Neural-network predictions for real and hypothetical materials:

ML-r2SCAN meta-GGA run on tetragonal BeSiAs₂(001) slab (P4̄2c), from the bulk band edges finished: ionisation energy = 5.3 eV
ML-r²SCAN+U run on orthorhombic MgF₂(101) slab (Pnma), from the bulk band edges finished: ionisation energy = 10.1 eV
ML-HSE06 hybrid DFT run on orthorhombic YMnInS₃(100) slab (Pnma), from the bulk band edges finished: ionisation energy = 5.4 eV
ML-HSE06 hybrid DFT run on monoclinic RbUOBr₄(131) slab (C2/m), from the bulk band edges finished: ionisation energy = 7.4 eV